{"compound": "monoclinic C7In5O2N", "space_group": "P2_1, No. 4", "method": "ML-r2SCAN+rVV10", "atomization energy per atom with SOC [eV per atom]": 5.38}
{"compound": "orthorhombic ClCoB", "space_group": "Pnma, No. 62", "method": "ML-DFT (r2SCAN)", "root-mean-square Fermi velocity [×10⁵ m/s]": 1.90}
{"compound": "cubic Sr4MgRh3O12 (strontium magnesium rhodium oxide)", "space_group": "Im-3m, No. 229", "method": "ML-DFT (r2SCAN)", "shear wave velocity [km/s]": 3.75}
{"compound": "orthorhombic La4MnCu3 intermetallic", "space_group": "Pmm2, No. 25", "method": "ML-DFT (r2SCAN)", "K/G": 3.87}